The numbers that follow are not calculations or measurements: all are machine-learned estimates of what the specified method would give. Some random noise has been added.

For the nearest-neighbour pair of one Y atom in place of a host In atom and a single Br atom replacing O in bixbyite In2O3, the neutral-pair binding energy expected from ML-estimated HSE06 is 0.43 eV.
ML-estimated r2SCAN puts the segregation energy (minimum dopant energy over interface sites minus its energy within the semiconductor) for the F_i defect at the PdGe (MnP type)/Si(001) interface (remark: an idealized interface) at -0.8 eV.
For Se on the Si sublattice where Ti3Cu4 meets Si(110) (remark: an idealized interface), the ML-estimated r2SCAN interfacial segregation energy (energy at the preferred interface site, taking the semiconductor interior as zero) is -2.1 eV.
When the Ga-on-Si substitution at the Si(111) face beneath a layer of TiAl2 (remark: an idealized interface) is treated with ML-estimated r2SCAN, the interface segregation energy is -1.4 eV.
When the complex formed when the Hf interstitial joins a vacancy whose nearest neighbours include two B in Si (remark: all defects neutral) is treated with ML-estimated HSE06, the incremental interstitial binding energy is 4.60 eV.
In ML-estimated HSE06, the pair binding energy associated with Si2N2O with a vacancy left by a missing Si atom sitting right next to a single Ta atom replacing Si (remark: all defects neutral) is 5.91 eV.
[ML-estimated r2SCAN+rVV10] The interfacial work of separation for rhombohedral oxyfluoride-type YOF(0001) coated with V(110), with F at a dose of 1.2e15 cm^-2 at the boundary (remark: this method failed a lab check: a work of adhesion's change between two substrates) is 0.4 J/m2.
For the neutral-pair binding energy (positive when the pair is more stable than its separate neutral parts) for a pair of adjacent defects in zinc-blende ZnTe comprising the Mo_Zn substitutional defect and substitutional C on the Te site, the ML-estimated HSE06 value is 3.6 eV.
ML-estimated HSE06 predicts the defect binding energy (pair and separate parts all uncharged, positive means bound) for a complex of a single Au atom replacing Ge and B substituting for Ge at nearest-neighbour separation in germanium to be 0.4 eV.
The interface segregation energy (lowest-energy interface site minus semiconductor bulk site) for a substitutional Mg atom at the boundary between Ge(111) and a film of Li (remark: an idealized interface), according to ML-estimated r2SCAN, is about -1.1 eV.
This section concerns a layer of Pt(111) on a substrate of wurtzite-type ZnO(11-20) with H at 13.8 atoms per nm² sandwiched between them (remark: this method failed a lab check: a work of adhesion's change between two substrates), whose interfacial work of separation (both surfaces relaxed, impurity retained by the one that binds it more strongly) in ML-estimated r2SCAN+rVV10 is 2.0 J/m2.
The relaxed adhesion energy (work per area to split the interface, minimized over which surface keeps the impurity) obtained with ML-estimated r2SCAN for the Cu(111)-on-MoO2(010) (tugarinovite structure) interface carrying 2.5e14 P atoms per square centimetre (remark: not checked against measurements) is 0.8 J/m².
Property: defect binding energy (pair and separate parts all uncharged, positive means bound); system: a defect pair in InGaAs2 (P-4m2) with the N interstitial next to a single Sc interstitial; ML-estimated HSE06 value: 2.3 eV.
Evaluating the binding energy for substitutional B on the Mo site with Na substituting for Mo as its nearest neighbour in monolayer MoS2 (remark: all defects neutral) with ML-estimated HSE06 gives about 1.6 eV.
